Learned estimates of DFT results:

KBrF₄(110) surface (space group I4/mcm) by ML-r2SCAN+rVV10 => ionisation energy 7.29 eV
BaY₄O₇(110) surface (space group C2/c) by ML-r2SCAN+rVV10 => ionisation energy 4.51 eV
Na₂B₄O₅(OH)₄·H₂O(011) surface (space group P-1) by ML-r2SCAN => ionisation energy 6.53 eV
SrLaCuN₂(101) surface (space group Pnma) by ML-r2SCAN => ionisation energy 2.07 eV
SrIn₂Se₄(011) surface (space group Cccm) by ML-r2SCAN => ionisation energy 6.30 eV
Li9Ca2MgOF13 (space group P-1), (12-1) surface by ML-r2SCAN => ionisation energy 5.06 eV
Mg₃Nb₂S₈(010) surface (space group C2/m) by ML-r2SCAN => ionisation energy 6.30 eV
SbPS₃(010) surface (space group P2₁/c) by ML-r2SCAN+rVV10 => ionisation energy 6.19 eV
Ba₁₆MoTe₇O₄₀(001) surface (space group P-1) by ML-r2SCAN => ionisation energy 3.94 eV
Re₃HSe₄(101) surface (space group Cmcm) by ML-r2SCAN => ionisation energy 5.36 eV
GaCrS₃(11-1) surface (space group C2/c) by ML-r2SCAN => ionisation energy 6.03 eV
Sc₂AlZrN₄H(112) surface (space group I4/mcm) by ML-r2SCAN => ionisation energy 4.59 eV